A fitted model's guesses for possibly hypothetical materials (not calculations)

[ML-r²SCAN] Ba6Ho3Sb2RuO18 (P-1), at 300 K: lattice thermal conductivity κl in the absence of isotopic disorder = 2.35 W/(m·K)
[ML-r²SCAN] cubic Zn8OSe7 (F-43m, no. 216): κL (avg., isotopically pure, 300 K, r2SCAN-BTE) = 8.9 W/(m·K)
[ML-r²SCAN] orthorhombic AlGaAg5SbSe7 (Pnma, no. 62), at 300 kelvin: lattice thermal conductivity κl in the absence of isotopic disorder = 0.34 W/(m·K)
[ML-r2SCAN+rVV10] cubic Na2Se (Fm-3m, no. 225), at 300 kelvin: lattice thermal conductivity κl in the absence of isotopic disorder = 5.6 W/(m·K)
[ML-r²SCAN] C6H16N2O6 (P21): κL (avg., isotopically pure, 300 K, r2SCAN-BTE) = 1.78 W/(m·K)
[ML-r²SCAN] pyrochlore Gd2Zr2O7: κL (avg., isotopically pure, 300 K, r2SCAN-BTE) = 1.64 W/(m·K)
[ML-r²SCAN] tetragonal PCd2AlSe4 (I-42m, no. 121), at 300 kelvin: lattice thermal conductivity κl in the absence of isotopic disorder = 2.25 W/(m·K)
[ML-r²SCAN] monoclinic SrMoO4 (P2/c, no. 13), at 300 kelvin: lattice thermal conductivity κl in the absence of isotopic disorder = 2.79 W/(m·K)
[ML-r2SCAN+rVV10] triclinic In6Ga2Se13 (P-1, no. 2), at 300 kelvin: lattice thermal conductivity κl in the absence of isotopic disorder = 0.94 W/(m·K)
[ML-r2SCAN+rVV10] cubic Tl3SbS3 (F-43m, no. 216), at 300 kelvin: lattice thermal conductivity κl in the absence of isotopic disorder = 0.41 W/(m·K)
[ML-r²SCAN] Ba2MgF6 (I4/mmm), at 300 K: lattice thermal conductivity κl in the absence of isotopic disorder = 2.02 W/(m·K)
[ML-r²SCAN] monoclinic MnPtO3 (C2/m, no. 12): κL (avg., isotopically pure, 300 K, r2SCAN-BTE) = 14.5 W/(m·K)
[ML-r2SCAN+rVV10] orthorhombic ordered Ba0.75Sr0.25Te0.75Se0.25 (Pmmm, no. 47), at 300 kelvin: lattice thermal conductivity κl in the absence of isotopic disorder = 4.5 W/(m·K)
[ML-r2SCAN+rVV10] ZrSe4 (C2/c), at 300 K: lattice thermal conductivity κl in the absence of isotopic disorder = 2.63 W/(m·K)
[ML-r²SCAN] trigonal Lu6Ti5Se2N6O16 (P-3m1, no. 164), at 300 kelvin: lattice thermal conductivity κl in the absence of isotopic disorder = 6.4 W/(m·K)
[ML-r²SCAN] Na8AlIn4Fe3O16 (Imm2), at 300 K: lattice thermal conductivity κl in the absence of isotopic disorder = 5.6 W/(m·K)
[ML-r²SCAN] monoclinic ZrTeS5 (C2/c, no. 15), at 300 kelvin: lattice thermal conductivity κl in the absence of isotopic disorder = 2.31 W/(m·K)
[ML-r²SCAN] MgO2 (Pa-3): κL (avg., isotopically pure, 300 K, r2SCAN-BTE) = 43 W/(m·K)
[ML-r²SCAN] trigonal Tl2Sn(PO4)2 (P-3, no. 147), at 300 kelvin: lattice thermal conductivity κl in the absence of isotopic disorder = 0.77 W/(m·K)
[ML-r²SCAN] AlCdNO (R3m), at 300 K: lattice thermal conductivity κl in the absence of isotopic disorder = 27.4 W/(m·K)
[ML-r2SCAN+rVV10] tetragonal ordered Ca0.5Ba0.5ZnS2 (I-42m, no. 121): κL (avg., isotopically pure, 300 K, r2SCAN-BTE) = 2.00 W/(m·K)
[ML-r²SCAN] Li2SnNb4Ru4Ge4 (P-42m), temperature: 300: κL (avg., isotopically pure, 300 K, r2SCAN-BTE) = 15.7 W/(m·K)
[ML-r2SCAN+rVV10] trigonal Mg3Hf2O5(OH)4 (P31m, no. 157), at 300 kelvin: lattice thermal conductivity κl in the absence of isotopic disorder = 10.8 W/(m·K)
[ML-r²SCAN] CoAlO3 (P21/c), at 300 K: lattice thermal conductivity κl in the absence of isotopic disorder = 29.0 W/(m·K)